# Predictions of a model fitted to DFT for real and hypothetical materials

LaSb5O12(10-11)/CdTe(110) interface, fit 2 by ML-r²SCAN+rVV10 with HSE06 band edges => VBO (LaSb5O12 − CdTe) -2.25 eV
K3Sb(10-10)/Sb2S3(100) interface by ML-r²SCAN+rVV10 with HSE06 band edges => VBO (K3Sb − Sb2S3) 1.36 eV
AlSb(110)/Bi2Te2Se(0001) interface by ML-r²SCAN+rVV10 with HSE06 band edges => VBO (AlSb − Bi2Te2Se) 0.55 eV
BaSe(100)/BaZrO3(110) interface by ML-r²SCAN+rVV10 with HSE06 band edges => VBO (BaSe − BaZrO3) 1.87 eV
trigonal La2O3(0001)/AlInN2(110) [wurtzite (10-10)] interface by ML-r²SCAN+rVV10 with HSE06 band edges => VBO (La2O3 − AlInN2) -1.09 eV
P41212 TeO2(101) on Fd-3m Ge(100) by ML-r²SCAN+rVV10 with HSE06 band edges => VBO (TeO2 − Ge) -2.87 eV
AlGaAs2(001) [zincblende (100)]/CuInSe2(110) interface by ML-r²SCAN+rVV10 with HSE06 band edges => VBO (AlGaAs2 − CuInSe2) 0.12 eV
Y2Ti2O7(100)/MgCl2(0001) interface by ML-r²SCAN+rVV10 with HSE06 band edges => VBO (Y2Ti2O7 − MgCl2) 2.23 eV